Surrogate-model predictions

{"formula": "MoP2(010) [Cmc21]/DyH2(111) [Fm-3m] interface", "xc": "estimated r2SCAN+rVV10", "ideal work of separation [J/m^2]": 1.97}
{"formula": "Bi(0001)–corundum-structured In2O3(11−20) interface", "xc": "estimated r2SCAN+rVV10", "remark": "this method failed a lab check: a work of adhesion's change between two substrates", "ideal work of separation [J/m^2]": 0.52}
{"formula": "Ba2PbO4(110) [I4/mmm]/LiCoO2(0001) [R-3m] interface", "xc": "estimated r2SCAN+rVV10", "ideal work of separation [J/m^2]": 1.16}
{"formula": "Tl(0001)–4H-structured SiC(10−10) interface", "xc": "estimated r2SCAN+rVV10", "remark": "this method failed its lab check", "ideal work of separation [J/m^2]": 1.56}
{"formula": "P6/mmm ScB2(10-11) on I41/amd Mo2N(001)", "xc": "estimated r2SCAN+rVV10", "ideal work of separation [J/m^2]": 3.46}
{"formula": "Sc(0001)–polar orthorhombic hafnia-structured HfO2(100) interface", "xc": "estimated r2SCAN+rVV10", "remark": "this method failed a lab check: a work of adhesion's change between two substrates", "ideal work of separation [J/m^2]": 2.44}
{"formula": "P-3m1 HfTe2(0001) on P42/mnm ZnF2(110)", "xc": "estimated r2SCAN+rVV10", "remark": "this method failed a lab check: work of separation", "ideal work of separation [J/m^2]": 0.3}
{"formula": "Os(10-10) [P63/mmc]/PdGe(111) [Pnma] interface", "xc": "estimated r2SCAN+rVV10", "ideal work of separation [J/m^2]": 3.95}
{"formula": "Pnma Sr2Ge(001) on R-3m Ba2NF(10-14)", "xc": "estimated r2SCAN+rVV10", "ideal work of separation [J/m^2]": 0.67}
{"formula": "Ti(0001)–MoSi2(001) interface", "xc": "estimated r2SCAN+rVV10", "remark": "this method has passed no lab check, and failed one on pairs that react", "ideal work of separation [J/m^2]": 4.63}
{"formula": "R-3m PdCoO2(0001) on R-3m SrSn2As2(0001)", "xc": "estimated r2SCAN+rVV10", "ideal work of separation [J/m^2]": 2.48}
{"formula": "HfMo2(110) [Fd-3m]/W2B(101) [I4/mcm] interface", "xc": "estimated r2SCAN+rVV10", "ideal work of separation [J/m^2]": 6.42}